Learned estimates of DFT results for known or invented materials (not calculations):

ML-HSE06 run on Cu4GeSiSe6 in Pc finished: estimated electronic band gap = 1.11 eV
ML-HSE06 run on SrGa2Se4 in Cccm finished: estimated electronic band gap = 2.78 eV
ML-GW (G0W0 from r2SCAN) run on Na4Cr3UO14 in P-1 finished: estimated electronic band gap = 4.94 eV
ML-HSE06 run on BaSnSb2S6 in P2_1/m finished: estimated electronic band gap = 1.31 eV
ML-HSE06 run on Na2Si4O9 in P6_3/m finished: estimated electronic band gap = 6.77 eV
ML-HSE06 run on Lu2ZnS4 in Fd-3m finished: estimated electronic band gap = 1.66 eV
ML-GW (G0W0 from r2SCAN) run on C8H12NNaO10 in P3m1 finished: estimated electronic band gap = 6.46 eV
ML-HSE06 run on SrAl2Sb2O7 in R32 finished: estimated electronic band gap = 4.47 eV
ML-HSE06 run on MnPtO4 in I4_1md finished: estimated electronic band gap = 1.33 eV
ML-HSEsol run on In4SnSe4 in Pa-3 finished: estimated electronic band gap = 1.58 eV
ML-HSE06 run on Sc4Zr2P3S3 in C2/c finished: estimated electronic band gap = 0.00 eV
ML-HSE06 run on KCaAsO4·8H2O in Amm2 finished: estimated electronic band gap = 6.36 eV
ML-HSE06 run on Ba7SrCa2S10 in P4/mbm finished: estimated electronic band gap = 2.94 eV
ML-DD-r2SCANH with spin-orbit coupling run on AcYI4Cl2 in P212121 finished: estimated electronic band gap = 5.01 eV
ML-HSE06 run on Pb3Ti2O7 in Cmc2_1 finished: estimated electronic band gap = 3.20 eV
ML-DD-r2SCANH with spin-orbit coupling run on Sr8Pt7ZrTe8O48 in P312 finished: estimated electronic band gap = 5.10 eV